Properties predicted by machine learning for known or invented materials (not simulated directly).

formula; space group; case; functional; remark; transition level above valence band (0/-1) [eV]
Cd3ZnSe4; P-43m; Li on Zn's site; ML-hybrid DFT (HSE06); further charges may be stable; 0.07
trigonal Lu2UO6; P321; O antisite on the Lu site; ML-r2SCAN with HSE06 band edges; further charges may be stable; 1.88
orthorhombic SrSb2S4; Pbcm; Cl at the S position; ML-hybrid DFT (HSE06); further charges may be stable; 1.72
CaCuAs; P63/mmc; C on As's site; ML-hybrid DFT (HSE06); further charges may be stable; 0.00